(001) HfSiO$_{4}$ surface in P2$_{1}$, No. 4, from the bulk band edges | ML-HSE06 | ionization energy: 9.45 eV
(011) Sn$_{7}$Ge$_{7}$SeS$_{22}$ surface in P1, No. 1, from the bulk band edges | ML-HSE06 | ionization energy: 5.98 eV
LiReN2 in P63/mmc, (20-23) surface, from the bulk band edges | ML-r²SCAN | ionization energy: 3.91 eV
BeTiO3 in R-3, (10-17) surface, from the bulk band edges | ML-HSE06 | ionization energy: 8.39 eV